Compound & Space group & Theory & Formation energy from the elements [eV/atom] \\
\hline
CaBaSi2 & Pmc21 & ML-r2SCAN & -0.5 \\